Surrogate-model predictions for materials that may not exist (not simulated directly)

CaPd4Bi2 (space group #136), (110) surface plane | ML-RPBE | energy of hydrogen adsorption with the revised Perdew–Burke–Ernzerhof (RPBE) functional: -0.26 eV
Na2MoSi2O8 (space group #100), (100) surface plane, from the bulk band edges | ML-r2SCAN | IP: 7.07 eV
MoB/Ge(110) stack | ML-r2SCAN | interfacial energy: 1.68 J/m2
Mg6OS5 (space group #12), (001) surface plane | ML-r2SCAN | IP: 5.90 eV